Estimates, from a fitted model

# ML-estimated thermal conductivity κ [W/(m K)]; ML-estimated Young's modulus [GPa]; ML-estimated enthalpy of formation [eV/atom]; ML-estimated highest phonon frequency [cm⁻¹]
RbNdP2: 1.84 53 -1.03 395
Nd0.99Sc0.01AsO4: 5.1 150 -2.70 846
CuAg2Sn: 70 82 -0.02 172
Nb2PdS6: 13.0 63 -0.90 443
LiBiSeO: 1.07 69 -1.19 507
MnO3F: 2.37 31.1 -1.21 1083
skutterudite LaSb12Co4: 3.58 145 -0.28 250
LiSmSe2: 1.93 63 -1.90 238